{"compound": "pyrochlore Tb₂Hf₂O₇", "system": "temperature: 300", "method": "ML-r2SCAN", "direction-averaged phonon thermal conductivity of the isotopically pure crystal at 300 K from the Boltzmann transport equation with r2SCAN [W/mK]": 1.6}
{"compound": "BaMg₁₆Zn₁₅Se₃₂", "space_group": "I4̄2m", "method": "ML-HSEsol", "estimated bandgap [eV]": 2.8}
{"compound": "Zr₆₀Ta₂₅B₁₅ metallic glass", "method": "ML-r2SCAN", "remark": "a learned potential made the glass", "mass density [g/cm3]": 8.7}
{"compound": "MgSe/AlAs₀.₄₃₇₅P₀.₄₃₇₅Sb₀.₁₂₅, strained to Si (110)", "method": "ML-HSE06 with spin–orbit coupling", "remark": "this method failed a lab check", "VBO (MgSe − AlAs₀.₄₃₇₅P₀.₄₃₇₅Sb₀.₁₂₅) [eV]": -1.6}